melt-quenched amorphous AlBSiO$_x$ (Al:B:Si = 58:24:18) by ML-r²SCAN with HSE06's shift (remark: a learned potential made the glass; this method failed a lab check) -> predicted Tauc gap 6.35 eV
amorphous Y85Ta10Hf5 oxide by ML-r²SCAN with HSE06's shift (remark: a learned potential made the glass; this method failed a lab check) -> predicted Tauc gap 5.14 eV
melt-quenched amorphous zirconium silicon titanium oxide (Si/(Zr+Si+Ti) = 0.36, Ti/(Zr+Si+Ti) = 0.07) by ML-r²SCAN with HSE06's shift (remark: a learned potential made the glass; this method failed a lab check) -> predicted Tauc gap 4.79 eV
melt-quenched amorphous Ge–Te–S (28 at.% Ge, 41 at.% Te and 31 at.% S) by ML-r²SCAN with HSE06's shift (remark: a learned potential made the glass; this method failed a lab check) -> predicted Tauc gap 0.84 eV